AgTa<sub>0.75</sub>Nb<sub>0.25</sub>O<sub>3</sub>/Sr<sub>0.5</sub>Pb<sub>0.5</sub>SnO<sub>3</sub> interface (substrate: LaYO<sub>3</sub>(001)) by an ML model of a dielectric-dependent hybrid+SOC (remark: this method failed a lab check) => valence band lineup (AgTa<sub>0.75</sub>Nb<sub>0.25</sub>O<sub>3</sub> measured from Sr<sub>0.5</sub>Pb<sub>0.5</sub>SnO<sub>3</sub>) 0.2 eV
YScO<sub>3</sub>/NaNbO<sub>3</sub> interface (substrate: BaZr<sub>0.25</sub>Ge<sub>0.75</sub>O<sub>3</sub>(001)) by an ML model of a dielectric-dependent hybrid+SOC (remark: this method failed a lab check) => valence band lineup (YScO<sub>3</sub> measured from NaNbO<sub>3</sub>) -0.1 eV
AgNbO<sub>3</sub>/Ba<sub>0.5</sub>Sr<sub>0.5</sub>Zr<sub>0.25</sub>Ti<sub>0.75</sub>O<sub>3</sub> interface (substrate: SrHf<sub>0.25</sub>Sn<sub>0.75</sub>O<sub>3</sub>(001)) by an ML model of a dielectric-dependent hybrid+SOC (remark: this method failed a lab check) => valence band lineup (AgNbO<sub>3</sub> measured from Ba<sub>0.5</sub>Sr<sub>0.5</sub>Zr<sub>0.25</sub>Ti<sub>0.75</sub>O<sub>3</sub>) 0.6 eV
NaSbO3/NaTaO3 on BiSc0.75In0.25O3(001) by an ML model of a dielectric-dependent hybrid+SOC (remark: this method failed a lab check) => valence band lineup (NaSbO<sub>3</sub> measured from NaTaO<sub>3</sub>) -0.3 eV
β-Al<sub>0.5</sub>In<sub>0.25</sub>Ga<sub>1.25</sub>O<sub>3</sub>/β-Al<sub>1.5</sub>In<sub>0.25</sub>Ga<sub>0.25</sub>O<sub>3</sub> interface (substrate: β-Al<sub>0.75</sub>Ga<sub>1.25</sub>O<sub>3</sub>(001)) by an ML model of a dielectric-dependent hybrid+SOC (remark: this method failed a lab check) => valence band lineup (β-Al<sub>0.5</sub>In<sub>0.25</sub>Ga<sub>1.25</sub>O<sub>3</sub> measured from β-Al<sub>1.5</sub>In<sub>0.25</sub>Ga<sub>0.25</sub>O<sub>3</sub>) 0.4 eV
Ba0.5Sr0.5HfO3/K0.5Na0.5Ta0.5Sb0.5O3 on SrZr0.25Sn0.75O3(001) by an ML model of a dielectric-dependent hybrid+SOC (remark: this method failed a lab check) => valence band lineup (Ba<sub>0.5</sub>Sr<sub>0.5</sub>HfO<sub>3</sub> measured from K<sub>0.5</sub>Na<sub>0.5</sub>Ta<sub>0.5</sub>Sb<sub>0.5</sub>O<sub>3</sub>) 0.0 eV
BaZr<sub>0.75</sub>Ti<sub>0.25</sub>O<sub>3</sub>/LaScO<sub>3</sub> interface (substrate: YGaO<sub>3</sub>(001)) by an ML model of a dielectric-dependent hybrid+SOC (remark: this method failed a lab check) => valence band lineup (BaZr<sub>0.75</sub>Ti<sub>0.25</sub>O<sub>3</sub> measured from LaScO<sub>3</sub>) -0.3 eV
KTaO<sub>3</sub>/CaTiO<sub>3</sub> interface (substrate: PrScO<sub>3</sub>(001)) by an ML model of a dielectric-dependent hybrid+SOC (remark: this method failed a lab check) => valence band lineup (KTaO<sub>3</sub> measured from CaTiO<sub>3</sub>) -0.2 eV
PbHfO<sub>3</sub>/PbZrO<sub>3</sub> interface (substrate: KNbO<sub>3</sub>(001)) by an ML model of a dielectric-dependent hybrid+SOC (remark: this method failed a lab check) => valence band lineup (PbHfO<sub>3</sub> measured from PbZrO<sub>3</sub>) 0.0 eV
AgNbO<sub>3</sub>/KNbO<sub>3</sub> interface (substrate: Na<sub>0.5</sub>Ag<sub>0.5</sub>SbO<sub>3</sub>(001)) by an ML model of a dielectric-dependent hybrid+SOC (remark: this method failed a lab check) => valence band lineup (AgNbO<sub>3</sub> measured from KNbO<sub>3</sub>) 0.9 eV
Sr<sub>0.5</sub>Ca<sub>0.5</sub>Hf<sub>0.25</sub>Sn<sub>0.75</sub>O<sub>3</sub>/SrHfO<sub>3</sub> interface (substrate: LaScO<sub>3</sub>(001)) by an ML model of a dielectric-dependent hybrid+SOC (remark: this method failed a lab check) => valence band lineup (Sr<sub>0.5</sub>Ca<sub>0.5</sub>Hf<sub>0.25</sub>Sn<sub>0.75</sub>O<sub>3</sub> measured from SrHfO<sub>3</sub>) -0.1 eV
β-Al<sub>0.25</sub>In<sub>0.25</sub>Ga<sub>1.5</sub>O<sub>3</sub>/β-(Al<sub>0.375</sub>Lu<sub>0.625</sub>)<sub>2</sub>O<sub>3</sub> interface (substrate: β-Al<sub>1.25</sub>Ga<sub>0.75</sub>O<sub>3</sub>(001)) by an ML model of a dielectric-dependent hybrid+SOC (remark: this method failed a lab check) => valence band lineup (β-Al<sub>0.25</sub>In<sub>0.25</sub>Ga<sub>1.5</sub>O<sub>3</sub> measured from β-Al<sub>0.75</sub>Lu<sub>1.25</sub>O<sub>3</sub>) -0.5 eV